Machine-learning estimates, not calculations

[ML-r2SCAN+rVV10] P63/mcm Ti5Si3(10-11) on Cmmm Nb5B6(010): ideal work of separation = 4.69 J/m^2
[ML-r2SCAN+rVV10] YRh2(110) [Fd-3m] on top of CuGaS2(110) [I-42d] (remark: this method failed a lab check: work of separation): ideal work of separation = 2.1 J/m^2
[ML-r2SCAN+rVV10] AuSn(0001) [P63/mmc] on top of HfSe2(0001) [P-3m1] (remark: this method failed a lab check: work of separation): ideal work of separation = 0.55 J/m^2
[ML-r2SCAN+rVV10] CrO2(110) [P42/mnm] on top of NiAl(110) [Pm-3m]: ideal work of separation = 2.23 J/m^2
[ML-r2SCAN+rVV10] Al2O3(100) [C2/m] on top of LaYO3(100) [Pnma]: ideal work of separation = 1.27 J/m^2
[ML-r2SCAN+rVV10] TiSe2(0001) [P-3m1] on top of Na3OCl(100) [Pm-3m] (remark: this method failed a lab check: work of separation): ideal work of separation = 0.51 J/m^2
[ML-r2SCAN+rVV10] R-3m As(0001) on P6222 TaGe2(0001): ideal work of separation = 1.15 J/m^2
[ML-r2SCAN+rVV10] HfIr3(111) [Pm-3m] on top of MgCl2(0001) [P-3m1] (remark: this method failed a lab check: work of separation): ideal work of separation = 0.39 J/m^2